These calculated values have been blurred a little, so none is exact

Task: estimate the approximate r2SCAN result for vacancy-mediated Sr_Sn (V_Sn partner), q = -6 in SnO2 (P42/mnm) (rutile) (remark: The guest and the vacancy have formal charges of one sign, so they may repel, and be kept together only by the definition).
Answer: hopping barrier for long-range diffusion (in all three dimensions) 2.48 eV

Q: What does approximate HSE06 give for interstitially diffusing H [+1] in La2O3 (hexagonal)?
A: The activation energy for migration (within the (0 0 1) plane) is 0.05 eV.

Task: estimate the approximate HSE06 result for Na migration by the interstitial mechanism in WS2 (P63/mmc) (bulk 2H, charge +1) (remark: r2SCAN's barrier changed by -0.16 eV from the smaller supercell to the larger, so it may not be converged in the cell's size).
Answer: migration barrier (within the (0 0 1) plane) 1.39 eV

Task: estimate the approximate HSE06 result for interstitially diffusing Au carrying total charge +3 in In2O3 (Ia-3) (bixbyite).
Answer: activation energy for migration (in all three dimensions) 1.93 eV

Task: estimate the approximate HSE06 result for interstitial F with charge -1 in GaAs (F-43m) (zinc-blende).
Answer: hopping barrier for long-range diffusion (in all three dimensions) 0.93 eV

Q: What does approximate r2SCAN give for the +2 state of interstitial Ca atoms in AlN (P63mc) (wurtzite)?
A: The activation energy for migration (within the (0 0 1) plane) is 0.73 eV.

Task: estimate the approximate HSE06 result for Mg_Zr bound to a nearest-neighbour Zr vacancy carrying total charge -6 in monoclinic ZrO2 (remark: The guest and the vacancy have formal charges of one sign, so they may repel, and be kept together only by the definition).
Answer: rate-limiting migration barrier (along [0 0 1]) 2.17 eV

Task: estimate the approximate r2SCAN result for interstitial Pd diffusion in TiO2 (P42/mnm) (rutile, charge +2).
Answer: kinetic barrier to long-range diffusion (along [0 0 1]) 0.67 eV

Task: estimate the approximate r2SCAN result for the interstitial Br atom in the +1 charge state in ZrSiO4 (zircon-type).
Answer: migration barrier (along [0 0 1]) 0.74 eV

Task: estimate the approximate HSE06 result for vacancy-assisted Sb on Si sites (with V_Si) in the -2 charge state in SiC (P63mc) (4H, unpaired electrons: 1).
Answer: activation energy for migration (at least along [1 2 0]) 2.89 eV

Task: estimate the approximate r2SCAN result for Sn on interstitial sites [+4] in ZnO (P63mc) (wurtzite) (remark: r2SCAN's barrier changed by +0.32 eV from the smaller supercell to the larger, so it may not be converged in the cell's size; In r2SCAN another form that isn't compact lies up to 0.3 eV below the one that the barrier counts from).
Answer: activation energy for migration (within the (0 0 1) plane) 1.64 eV

Q: What does approximate r2SCAN give for F_int^-1 in SiGe (ordered zinc-blende)?
A: The energy barrier for diffusion (excluding formation) (in all three dimensions) is 1.17 eV.

Task: estimate the approximate r2SCAN result for the interstitial In atom in the +3 charge state in Y2O3 (bixbyite).
Answer: migration barrier (in all three dimensions) 1.65 eV

Task: estimate the approximate r2SCAN result for interstitial H in charge state +1 in Hf0.5Zr0.5O2 in hafnia's polar orthorhombic form, with Hf and Zr in alternate (001) planes.
Answer: migration enthalpy (within the (0 1 0) plane) 0.91 eV

Task: estimate the approximate HSE06 result for interstitial Ta in the +2 charge state in HfSiO4 (I41/amd) (zircon-type, unpaired electrons: 1).
Answer: migration barrier (along [0 0 1]) 0.41 eV

Q: What does approximate r2SCAN give for diffusing N interstitials in TiC (rock-salt)?
A: The kinetic barrier to long-range diffusion (in all three dimensions) is 2.63 eV.

Q: What does approximate r2SCAN give for N_O + V_O complex [+1] in α-quartz SiO2 (remark: r2SCAN's barrier changed by -0.33 eV from the smaller supercell to the larger, so it may not be converged in the cell's size; In r2SCAN a form with the empty site further from the guest, or the host further rearranged, lies up to 1.1 eV below the lowest compact form; The r2SCAN search in 72 sites also met a path whose top is at only about 3.4 eV)?
A: The long-range migration barrier (in all three dimensions) is 3.93 eV.

Q: What does approximate r2SCAN give for vanadium diffusing interstitially in tetragonal tin monoxide (3+ charge state) (remark: The search reached its limit of time before it had tried every likely hop, so a lower path is likelier than usual; r2SCAN's barrier changed by +0.93 eV from the smaller supercell to the larger, so it may not be converged in the cell's size; The lowest form's or the saddle's largest moves, in the smaller cell and then in HSE06, add up to over 0.8 Å, so HSE06's value is less sure)?
A: The energy barrier for migration within the (0 0 1) plane is 1.64 eV.

Task: estimate the approximate r2SCAN result for H interstitial in the +1 charge state in bulk hexagonal BN.
Answer: energy barrier for diffusion (excluding formation) (within the (0 0 1) plane) 0.61 eV

Q: What does approximate r2SCAN give for substitutional Pd on the Ti sublattice diffusing with a Ti vacancy in TiN (rock-salt)?
A: The long-range migration barrier (in all three dimensions) is 3.14 eV.

Q: What does approximate r2SCAN give for Fe_Al + V_Al complex in the -3 charge state in AlAs (zinc-blende, unpaired electrons: 5)?
A: The rate-limiting migration barrier (in all three dimensions) is 1.49 eV.

Q: What does approximate HSE06 give for interstitially diffusing C, q = 0 in ZnSe (zinc-blende, unpaired electrons: 2) (remark: If the spin changes on the way, to 0 unpaired electrons, the barrier in r2SCAN could be as low as 0.99 eV; If the spin changes on the way, to 0 unpaired electrons, the barrier in HSE06 could be as low as 0.88 eV; In r2SCAN, in the smaller cell, this record's own spin lies at only 0.86 eV at the highest saddle of the path with 0 unpaired electrons)?
A: The migration barrier (in all three dimensions) is 1.68 eV.

Q: What does approximate HSE06 give for Sc on B moving with a neighbouring V_B [-3] in BAs (F-43m) (zinc-blende)?
A: The activation energy for migration (in all three dimensions) is 3.2 eV.

Q: What does approximate r²SCAN give for vanadium interstitial migration in zinc-blende CdTe (#216) (q=+2, unpaired electrons: 3) (remark: The search reached its limit of time before it had tried every likely hop, so a lower path is likelier than usual; By the program's test, r2SCAN's top is a crossing of two electronic states, and not a smooth saddle)?
A: The energy barrier for three-dimensional migration is 0.79 eV.

Task: estimate the approximate r2SCAN result for In_Si with a neighbouring V_Si, q = -1 in Si (Fd-3m) (diamond-cubic) (remark: In r2SCAN, at the lowest form, the triplet lies only +0.02 eV from the closed shell before it relaxes, and it has a path only in the smaller cell).
Answer: migration barrier (in all three dimensions) 2.24 eV

Q: What does approximate HSE06 give for Cr migration by the interstitial mechanism in BeO (P63mc) (wurtzite, charge 0, unpaired electrons: 4)?
A: The rate-limiting migration barrier (in all three dimensions) is 1.7 eV.

Q: What does approximate r2SCAN give for the interstitial Ca atom carrying total charge +2 in β-Ga2O3?
A: The migration barrier (along [0 1 0]) is 0.67 eV.

Q: What does approximate r2SCAN give for Mg on Ga moving with a neighbouring V_Ga in charge state -4 in zinc-blende GaP (remark: The guest and the vacancy have formal charges of one sign, so they may repel, and be kept together only by the definition; In r2SCAN a form with the empty site further from the guest, or the host further rearranged, lies up to 0.3 eV below the lowest compact form; The r2SCAN search in 216 sites also met a path whose top is at only about 1.8 eV)?
A: The migration barrier (in all three dimensions) is 2.5 eV.

Task: estimate the approximate r2SCAN result for S_i in charge state -2 in LiTaO3 (R3c) (rhombohedral) (remark: In r2SCAN a form with the displaced host atom further from the guest, or the host further rearranged, lies up to 0.3 eV below the lowest compact form; The lowest form's or the saddle's largest moves, in the smaller cell and then in HSE06, add up to over 0.8 Å, so HSE06's value is less sure).
Answer: kinetic barrier to long-range diffusion (along [1 -1 -1]) 0.95 eV

Q: What does approximate r2SCAN give for interstitial Be, q = +2 in bixbyite Sc2O3?
A: The migration energy (in all three dimensions) is 1.52 eV.

Task: estimate the approximate r2SCAN result for interstitial S diffusion in SrTiO3 (I4/mcm) (tetragonal, charge 0).
Answer: long-range migration barrier (in all three dimensions) 0.96 eV

Task: estimate the approximate HSE06 result for Cu_Mg–V_Mg pair with charge -2 in MgO (rock-salt, unpaired electrons: 1) (remark: The lowest form has the vacancy as far from the guest as the definition allows, so they may repel, and be kept together only by the definition).
Answer: migration energy (in all three dimensions) 2.04 eV